Output of a DFT surrogate for real and hypothetical materials (not simulated directly).

We ran ML-r²SCAN with HSE06 band edges on a vacant silver site in monoclinic Ag2CdGeSe2S2 (C2, no. 5) (growth conditions giving the lowest defect formation energy) (remark: further charges may be stable) and found that its defect formation energy E^f for a mid-gap Fermi level is 0.30 eV.
When a fluorine interstitial defect in tetragonal ordered Cd0.5Mg0.5GeP2 (I-4, no. 82) is calculated with an ML model of the study of a defect (r²SCAN, against HSE06's band edges) (remark: further charges may be stable), the defect formation energy for a midgap Fermi level, minimized over the allowed atomic chemical potentials is 2.03 eV.
When aluminum at the silicon position in tetragonal ordered Cd0.5Zn0.5SiAs2 (I-4, no. 82) is calculated with an ML model of the study of a defect (r²SCAN, against HSE06's band edges) (remark: further charges may be stable), the defect formation energy for a midgap Fermi level, minimized over the allowed atomic chemical potentials is -0.12 eV.
We ran ML-r²SCAN+rVV10 with HSE06 band edges on Si on Al's site in Sr3AlP3 (Cmce) (in the growth that favours it most) (remark: further charges may be stable) and found that its defect formation energy E^f for a mid-gap Fermi level is 0.17 eV.
We ran ML-r²SCAN+rVV10 with HSE06 band edges on a vacant lanthanum site in rhombohedral RbLaS2 (R-3m, no. 166) (growth conditions giving the lowest defect formation energy) (remark: further charges may be stable) and found that its defect formation energy E^f for a mid-gap Fermi level is 2.76 eV.
When lithium at the zinc position in monoclinic CdZn2Se3 (Cc, no. 9) is calculated with an ML model of the study of a defect (r²SCAN+rVV10, against HSE06's band edges, with one trapped carrier's self-interaction removed) (remark: further charges may be stable), the defect formation energy for a midgap Fermi level, minimized over the allowed atomic chemical potentials is 0.11 eV.
When Ir on In's site in InGaIr2S6 (P3) (in the growth that favours it most) is calculated with ML-r²SCAN with HSE06 band edges (remark: further charges may be stable), the defect formation energy E^f for a mid-gap Fermi level is 0.88 eV.
When bromine at the oxygen position in rhombohedral ScBO3 (R-3c, no. 167) (growth conditions giving the lowest defect formation energy) is calculated with ML-r²SCAN with HSE06 band edges (remark: further charges may be stable), the defect formation energy E^f for a mid-gap Fermi level is 2.29 eV.